## BaCa<sub>4</sub>Zn<sub>2</sub> (R-3m)
ML-DFT (r2SCAN) results
unscreened plasma frequency: 2.27 eV

## Ca<sub>3</sub>Ge<sub>8</sub>Mn<sub>3</sub>Ni<sub>3</sub>Sr<sub>12</sub> (I-4m2)
ML-DFT (r2SCAN) results
unscreened plasma frequency: 1.21 eV

## Ca<sub>2</sub>Mo<sub>3</sub>PdRh<sub>4</sub> (P-4m2)
ML-DFT (r2SCAN) results
unscreened plasma frequency: 3.28 eV

## C<sub>2</sub>CuPdSr<sub>4</sub> (Amm2)
ML-DFT (r2SCAN) results
unscreened plasma frequency: 2.45 eV

## AuInSc<sub>2</sub> (I4/mmm)
ML-DFT (r2SCAN) results
unscreened plasma frequency: 3.95 eV

## BaO<sub>16</sub>Pd<sub>8</sub> (C2)
ML-DFT (r2SCAN) results
unscreened plasma frequency: 0.58 eV

## In<sub>3</sub>Se (Pm-3n)
ML-DFT (r2SCAN) results
unscreened plasma frequency: 5.28 eV

## GeSiW (P4/nmm)
ML-DFT (r2SCAN) results
unscreened plasma frequency: 2.43 eV

## Al<sub>2</sub>Ba<sub>2</sub>Ga<sub>3</sub> (C2/m)
ML-DFT (r2SCAN) results
unscreened plasma frequency: 3.42 eV

## Al<sub>8</sub>Ba<sub>2</sub>Ga<sub>16</sub>Ni<sub>12</sub>Sr (Cmmm)
ML-DFT (r2SCAN) results
unscreened plasma frequency: 3.39 eV

## Ba<sub>2</sub>InSr (P4mm)
ML-DFT (r2SCAN) results
unscreened plasma frequency: 2.11 eV

## Fe<sub>2</sub>GeNNa (Cmcm)
ML-DFT (r2SCAN) results
unscreened plasma frequency: 1.52 eV